Values estimated by a neural network for possibly hypothetical materials:

[ML-r2SCAN+rVV10 shifted to the HSE06 gap] Lu5NaS8 in C2/m: n(0) = 2.34
[ML-DFT (r2SCAN)] Y2TlCu2O8 in P-3: vibrational Helmholtz free energy at 600 K = -64 meV/atom
[ML-r2SCAN+rVV10] ordered Ga0.5Al0.5SiSe in P1: specific heat cv at 298 K = 0.427 J/g·K
[ML-DFT (r2SCAN)] CoLa2Si2 in C2/m: C66 = 43.1 GPa
[ML-DFT (r2SCAN)] Ir4Y3Si4 in I-43m: L* = 72.9
[ML-DFT (r2SCAN)] GaZnCu2La in I-4m2: volume = 18.2 Å^3/atom
[ML-r2SCAN+U and HSE06] NiIr2S4 in P-3: sum of infrared (IR) band intensities = 937 km/mol
[ML-DFT (r2SCAN)] NbInRa4O8 in Cmmm: electron effective mass including polaronic renormalisation = 2.31 mₑ
[ML-DFT (r2SCAN)] Ir4NiY5 in P4/mmm: Im ε_inter at ħω = 1.25 eV = 27.4
[ML-DFT (r2SCAN)] Ga8Pt3Tb3 in I4/mmm: imaginary permittivity ε″ at 633 nm = 26.1
[ML-DFT (r2SCAN)] Cu4Ni3Ir4Pd3Pt2Au2 in C2: C11 = 325 GPa
[ML-hybrid DFT (HSE06)] Ag2ZnSiTe3S in P1: crystal density = 5.44 g/cm3